Surrogate-model predictions

Calculations on substitutional I on the O site and Li on the Zn sublattice side by side in wurtzite ZnO [P63mc] with ML-HSE06 yield an energy released by the reaction I_O(+1) + Li_Zn(0) → I_O–Li_Zn(+1) of 1.71 eV.
With surrogate HSE06, we obtain for the Sn_Hf-H_i pair in monoclinic HfO2 [P21/c] an energy released by the reaction Sn_Hf(0) + H_i(-1) → Sn_Hf–H_i(-1) of 0.41 eV.
Calculations on diffusing Re interstitials carrying total charge +2 in SnO2 (rutile) with surrogate HSE06 yield a long-range migration barrier of 1.64 eV.
Calculations on B on Si's site next to vanadium (V, which isn't a vacancy) on C's site in 4H-SiC [P63mc] with ML-estimated HSE06 yield a binding energy (positive if they attract) (B_Si(0) + vanadium_C(+2) → B_Si–vanadium_C(+2)) of 2.19 eV.
Calculations on the interstitial Sc atom [+1] in SnO [P4/nmm] (tetragonal) with estimated r2SCAN yield a diffusion barrier of 0.79 eV.
Calculations on the 1NN complex of the F-on-N substitution with O occupying one N site in bulk hexagonal BN with ML-HSE06 (remark: shallow levels aren't counted) yield a location of ε(+3/+2) above the valence band edge of 1.42 eV.
With ML-HSE06, we obtain for a N interstitial beside Zn on the In site in bixbyite In2O3 [Ia-3] a neutral binding energy of 2.3 eV.
With surrogate HSE06, we obtain for a complex of P replacing a N atom and a Re atom occupying a Si site in orthorhombic Si2N2O (remark: shallow levels aren't counted) an energy of the -2/-3 transition below the conduction band bottom of 0.05 eV.
Calculations on vanadium interstitial migration in InP [F$\bar{4}$3m, No. 216] (zinc-blende, doubly positive) with ML-estimated r2SCAN yield a migration barrier of 1.36 eV.
Calculations on the Li_Ti-N_O complex in anatase TiO2 [I41/amd] with estimated HSE06 (remark: shallow levels aren't counted) yield a +2/-4 charge-state transition energy above the VBM of 2.65 eV.
Calculations on the 1NN complex of C at a site normally held by Al with Nb on the Al sublattice in wurtzite AlN with ML-HSE06 (remark: shallow levels aren't counted) yield a (-1/-2) level measured from the valence band maximum of 4.69 eV.
Calculations on an extra Fe atom between lattice sites paired with substitutional C on the O site at nearest-neighbour distance in alpha-Al2O3 [R-3c] with ML-predicted HSE06 (remark: shallow levels aren't counted) yield a +5/+4 level relative to the VBM of 0.88 eV.
With estimated HSE06, we obtain for a complex of barium at a zirconium site and an extra, interstitial copper atom in monoclinic ZrO2 [P21/c] a neutral complex dissociation energy of 4.95 eV.
With estimated HSE06, we obtain for the +1 state of the Mn interstitial in GeO2 [P3121] (α-quartz) an activation energy for migration of 0.46 eV.
With ML-predicted HSE06, we obtain for P substituting for Zr beside a Cu atom occupying a Hf site in Hf0.5Zr0.5O2 in hafnia's polar orthorhombic form, with Hf and Zr in alternate (001) planes an equilibrium binding energy at the conduction band's bottom of -0.52 eV.
Calculations on interstitial iron beside an Ag_Zn substitution in InGaZnO4 [P2/m] (an ordered alloy) with ML-HSE06 yield a binding energy of the pair in charge state 0 of 0.74 eV.